{"formula": "silicon boron zirconium oxynitride glass (B/(Si+B+Zr) = 0.18, Zr/(Si+B+Zr) = 0.09, N/(N+O) = 0.22)", "xc": "ML-r2SCAN+rVV10", "remark": "a learned potential made the glass", "mass density ρ_m [g/cm^3]": 2.59}
{"formula": "orthorhombic CaZrO3(010) contacted by hexagonal Hf(0001)", "xc": "ML-r2SCAN+rVV10 with HSE06 band edges", "remark": "this method failed a lab check", "E_c − E_F at the interface [eV]": 1.15}
{"formula": "C2 Zr3", "sg": "Fddd", "xc": "ML-r²SCAN", "E_f [eV/atom]": -0.89}
{"formula": "bilayer SiSb2Te4", "xc": "ML-r2SCAN+rVV10", "remark": "this method failed a lab check", "work of adhesion [J m-2]": 0.329}
{"formula": "Mn8 O14 Zn1", "sg": "P1", "xc": "ML-r2SCAN, quasi-harmonic to first order", "direction-averaged linear expansion coefficient α_L(300 K) computed with the r2SCAN functional [×10⁻⁶ K⁻¹]": 6.8}
{"formula": "Co4 Mg3 Pd3 Ti2 Zn6", "sg": "Cm", "xc": "ML-r²SCAN", "shear modulus μ [GPa]": 48.7}
{"formula": "cubic SnF3(100) covered by trigonal Er2O2Se(0001)", "xc": "ML-r2SCAN+rVV10", "remark": "this method failed a lab check", "interfacial work of separation [J m-2]": 0.91}
{"formula": "Cd2SnSiP4", "sg": "I-4", "case": "Ru on Sn's site", "xc": "ML-r2SCAN with HSE06 band edges", "remark": "further charges may be stable", "(0/-) level relative to the valence band maximum [eV]": 1.23}
{"formula": "Co2 Cu1 S4", "sg": "C2/m", "xc": "ML-r2SCAN+rVV10", "shear modulus μ [GPa]": 48.5}
{"formula": "H5 Na3 Zn1", "sg": "Imm2", "xc": "ML-r²SCAN", "hole effective mass m_h* [m_0]": 1.34}
{"formula": "As1 Bi2 Li1 Mg3 Sr1", "sg": "R3m", "xc": "ML-r2SCAN+rVV10", "remark": "without LO-TO splitting", "maximum zone-center phonon frequency (no LO-TO splitting) [1/cm]": 311}
{"formula": "Ti0.29Sb0.51Se0.2 glass", "xc": "ML-r2SCAN+rVV10", "remark": "a learned potential made the glass", "per-atom formation energy [eV/atom]": -0.31}